Machine-learning estimates, not calculations

With ML-r2SCAN+rVV10, we obtain for orthorhombic Sr₂Ta₂O₇(010)/triclinic Nb₂Se₉(001) a work per unit area to separate the interface into two free surfaces of 0.18 J m⁻².

With ML-r2SCAN+rVV10, we obtain for wurtz-stannite AgCd₂GaS₄(100)/monoclinic Ga₂O₃(100) a work per unit area to separate the interface into two free surfaces of 0.45 J m⁻².

With ML-r2SCAN+rVV10, we obtain for an Ir(111)/Al-terminated Ta₂AlC(0001) (211 MAX structure) stack (remark: this method has passed no lab check, and failed one on pairs that react) a reversible work per unit area to separate the interface into two free surfaces of 5.02 J m⁻².

Calculations on Fm-3m BaF2(110) on Fd-3m La2Hf2O7(110) with ML-r2SCAN+rVV10 yield a work per unit area to separate the interface into two free surfaces of 0.69 J m⁻².

With ML-r2SCAN+rVV10, we obtain for cubic HfW₂(111)/cubic YMg(100) a work per unit area to separate the interface into two free surfaces of 3.36 J m⁻².

With ML-r2SCAN+rVV10, we obtain for a Ni(001)/MgWO₄(1̄11) (wolframite structure) stack (remark: this method failed a lab check: a work of adhesion's change between two substrates) a reversible work per unit area to separate the interface into two free surfaces of 1.34 J m⁻².

With ML-r2SCAN+rVV10, we obtain for P-3m1 Tm2O2S(01-11) on P42/mnm GeO2(100) a work per unit area to separate the interface into two free surfaces of 0.77 J m⁻².

With ML-r2SCAN+rVV10, we obtain for monoclinic Ni₅Ge₃(100)/cubic CdTe(110) (remark: this method failed a lab check: work of separation) a work per unit area to separate the interface into two free surfaces of 1.33 J m⁻².